Machine-learning estimates, not calculations

## Fm-3m Co(111) on I41/amd BaCu2O2(100)
ML-r2SCAN+rVV10 results
remark: this method failed a lab check: work of separation
ideal work of separation (W_sep): 1.4 J m-2

## ruthenium(0001) on an iron monostannide (10-10) substrate
ML-r2SCAN+rVV10 results
ideal work of separation (W_sep): 3.2 J m-2

## Cr3C(010) on a TaNi3(100) substrate
ML-r2SCAN+rVV10 results
ideal work of separation (W_sep): 5.6 J m-2

## V3B4(001) on an Ag3Sn(100) substrate
ML-r2SCAN+rVV10 results
ideal work of separation (W_sep): 2.8 J m-2

## cadmium silicon arsenide (101) on a silicon(100) substrate
ML-r2SCAN+rVV10 results
ideal work of separation (W_sep): 1 J m-2

## Cmcm ZrGe2(001) on P63mc AlN(11-20)
ML-r2SCAN+rVV10 results
remark: this method failed a lab check: work of separation
ideal work of separation (W_sep): 1.7 J m-2

## vanadium(110) on a hafnium monosilicide (110) substrate
ML-r2SCAN+rVV10 results
ideal work of separation (W_sep): 3.7 J m-2

## SrAg5(0001) on a titanium(III) oxide (01-12) substrate
ML-r2SCAN+rVV10 results
ideal work of separation (W_sep): 1.4 J m-2

## Sc(0001) on ZrC(110) (rock salt structure)
ML-r2SCAN+rVV10 results
remark: this method has passed no lab check, and failed one on pairs that react
separation work: 4.2 J m-2

## Hf5Ge3(10-11) on a hexagonal cobalt(10-10) substrate
ML-r2SCAN+rVV10 results
ideal work of separation (W_sep): 4 J m-2

## monoclinic molybdenum dioxide (10-1) on a hafnium(10-11) substrate
ML-r2SCAN+rVV10 results
ideal work of separation (W_sep): 4.1 J m-2

## titanium aluminide (101) in contact with lead(II) oxide (001)
ML-r2SCAN+rVV10 results
remark: this method failed a lab check: a work of adhesion's change between two substrates
separation work: 0.6 J m-2

## zinc(0001) on a TaRu(101) substrate
ML-r2SCAN+rVV10 results
ideal work of separation (W_sep): 2.9 J m-2

## zinc(0001) on a tin dioxide (100) substrate
ML-r2SCAN+rVV10 results
remark: this method failed a lab check: work of separation
ideal work of separation (W_sep): 0.9 J m-2

## chromium aluminum carbide (0001) on a diiron boride (101) substrate
ML-r2SCAN+rVV10 results
ideal work of separation (W_sep): 5.2 J m-2

## technetium(0001) on a lanthanum bromide (11-20) substrate
ML-r2SCAN+rVV10 results
remark: this method failed a lab check: work of separation
ideal work of separation (W_sep): 0.6 J m-2

## F-43m GaSb(111)A on P63mc CuI(0001)B
ML-r2SCAN+rVV10 results
ideal work of separation (W_sep): 0.8 J m-2

## HoHg(111) on a PdCu3(111) substrate
ML-r2SCAN+rVV10 results
ideal work of separation (W_sep): 3 J m-2

## sodium magnesium fluoride (001) on a gadolinium orthogallate (001) substrate
ML-r2SCAN+rVV10 results
ideal work of separation (W_sep): 2.4 J m-2

## Ta3Al2C(100) on a strontium sulfide (100) substrate
ML-r2SCAN+rVV10 results
remark: this method failed a lab check: work of separation
ideal work of separation (W_sep): 1.1 J m-2

## copper(110) on a ScAlN2(110) [wurtzite (10-10)] substrate
ML-r2SCAN+rVV10 results
remark: this method failed a lab check: work of separation
ideal work of separation (W_sep): 1.9 J m-2

## V8N(100) on a t-HfO2(100) substrate
ML-r2SCAN+rVV10 results
remark: this method failed a lab check: work of separation
ideal work of separation (W_sep): 2.4 J m-2

## V8N(100) on an indium(101) substrate
ML-r2SCAN+rVV10 results
ideal work of separation (W_sep): 2.9 J m-2

## Im-3m V(100) on P63/mmc Zr(10-10)
ML-r2SCAN+rVV10 results
ideal work of separation (W_sep): 3.8 J m-2